crystal; space group; theory; Weiss constant θ [K]
Cr3As2F18; P2_1/c; ML-r²SCAN+rVV10; -22